RbB(OH)4 (space group P212121)
functional: ML-DFT-r2SCAN
electron effective mass: 0.51 electron masses

triclinic Ba6Co5O15 (space group P1, No. 1)
functional: ML-r2SCAN+U
electron effective mass: 25.6 electron masses

Cs2AgNbSe4 (space group Fddd)
functional: ML-r2SCAN+rVV10
electron effective mass: 2.8 electron masses

monoclinic C8H20N2O2Se (space group C2/c, No. 15)
functional: ML-r2SCAN+rVV10
electron effective mass: 3.2 electron masses

stillwellite-type SrBPO5
functional: ML-DFT-r2SCAN
electron effective mass: 0.51 electron masses

cubic Li6BeH8 (space group Fm-3m, No. 225)
functional: ML-DFT-r2SCAN
electron effective mass: 0.54 electron masses

tetragonal K2TlInS4 (space group I-42m, No. 121)
functional: ML-r2SCAN+rVV10
electron effective mass: 0.41 electron masses

rhombohedral ThRuH6 (space group R-3m, No. 166)
functional: ML-DFT-r2SCAN
electron effective mass: 0.93 electron masses